Machine-learning estimates, not calculations

crystal & space group & system & theory & remark & result \\
\hline
rutile GeO2 & - & first-neighbour pair formed by a single Sc atom replacing Ge and the V_Ge defect & ML-HSE06 & shallow levels aren't counted & transition level for -3/-4 relative to the VBM 2.24 eV \\
wurtzite AlN & - & Zn substituting for Al paired with As occupying one Al site at nearest-neighbour distance & estimated HSE06 & - & binding energy of the pair in charge state -3 -0.72 eV \\
cubic CeO2 & - & nearest-neighbor pair of Sn replacing a Ce atom and a N atom occupying an O site & ML-predicted HSE06 & - & energy released by the reaction N_O(+3) + Sn_Ce(0) → N_O–Sn_Ce(+3) 1.16 eV \\
BAs & F-43m & 0 state of mobile interstitial Ag, zinc-blende & ML-r2SCAN & - & long-range migration barrier 1.08 eV \\
Al2O3 & C2/m & Ag migration by the interstitial mechanism, θ-phase, charge +2 & estimated r2SCAN & - & migration enthalpy 0.46 eV \\
HfSiO4 & I41/amd & single P atom replacing O in the first coordination shell of Mn on the Si sublattice & ML-estimated HSE06 & shallow levels aren't counted & charge transition level (0/-1) below the conduction band minimum 3.55 eV \\
anatase TiO2 & - & F_i(+1) & ML-estimated HSE06 & - & migration energy 1.98 eV \\
baddeleyite-type HfO2 & - & Na interstitial in the first coordination shell of Re substituting for Hf & surrogate HSE06 & - & stabilization energy of the pair in Re_Hf(+3) + Na_i(+1) → Re_Hf–Na_i(+4) -0.39 eV \\
α-quartz SiO2 & - & Na interstitial paired with Mg at a site normally held by Si at nearest-neighbour distance & ML-estimated HSE06 & - & association energy for Mg_Si(+1) + Na_i(+1) → Mg_Si–Na_i(+2) 0.1 eV \\
3C-SiC & - & Sn on C's site next to Sn on C's site & surrogate HSE06 & - & binding energy for E_F pinned at the conduction band's bottom -0.43 eV \\
β-Ga2O3 & - & nearest-neighbour pair of one Mo atom in place of a host Ga atom and the N-on-O substitution & ML-estimated HSE06 & - & binding energy of the -1 complex 0.08 eV \\
monoclinic ZrO2 & - & Re_Zr-W_Zr complex & ML-HSE06 & - & reaction energy gain for Re_Zr(+1) + W_Zr(0) → Re_Zr–W_Zr(+1) 0.21 eV \\
wurtzite BeO & - & Ta in place of one Be atom paired with a Na atom at an interstitial site & ML-HSE06 & - & binding energy (attraction positive) for Ta_Be(+2) + Na_i(+1) → Ta_Be–Na_i(+3) -1.23 eV \\
InGaZnO4 & P2/m & nearest-neighbour configuration of Zr at a site normally held by Ga and the B-on-In substitution, an ordered alloy & estimated HSE06 & shallow levels aren't counted & ε(+2/+1) above the valence band maximum 0.08 eV \\
C & Fd-3m & Ge_C substitution paired with a F atom at an interstitial site & ML-HSE06 & - & complex binding energy for total charge 0 0.41 eV \\
bulk 2H-MoS2 & - & W substituting for Mo next to a Mo_i interstitial & ML-HSE06 & - & complex binding energy, W_Mo(0) + Mo_i(0) → W_Mo–Mo_i(0) 0.2 eV \\